compound  symmetry  functional  predicted smallest direct band-gap energy Eg,dir [eV]
AgInCdO4  P21  ML-HSEsol  1.97
SrAcRuPO6  P1  ML-r2SCAN+U  1.52
YBSe3  P21/c  ML-r2SCAN  1.84
thallium manganese bromide (Tl2MnBr6)  P-31m  ML-HSE06  0.68